Ir (Fm-3m, cubic), isolated Rh solute atom by ML-r2SCAN -> heat of solution from its element -0.09 eV
non-crystalline O0.63N0.37 (mass density 2.080 g cm⁻³) by ML-r2SCAN+rVV10 (remark: a learned potential made the glass) -> formation energy -0.53 eV/atom